A fitted model's guesses for possibly hypothetical materials

ML-DFT-r2SCAN run on Zr₃BN₅ in C2/m, No. 12 finished: stiffness coefficient c44 = 98.1 GPa
ML-DFT-r2SCAN run on NiGeP in P2₁/c, No. 14 finished: stiffness coefficient c44 = 88.9 GPa
ML-DFT-r2SCAN run on Sc₃SnGa₅ in P-62m, No. 189 finished: stiffness coefficient c44 = 50.3 GPa
ML-r2SCAN+rVV10 run on WSe₃S in C2/c, No. 15 finished: stiffness coefficient c44 = 14.0 GPa
ML-DFT-r2SCAN run on NaTlTiF₆ in P312, No. 149 finished: stiffness coefficient c44 = 11.3 GPa
ML-DFT-r2SCAN run on EuGe₃ in Pm-3m, No. 221 finished: stiffness coefficient c44 = 49.1 GPa
ML-DFT-r2SCAN run on Mg₁₄HfNb in Amm2, No. 38 finished: stiffness coefficient c44 = 31.8 GPa
ML-DFT-r2SCAN run on Y₃RhGe₂Zn₂Al in Amm2, No. 38 finished: stiffness coefficient c44 = 68.3 GPa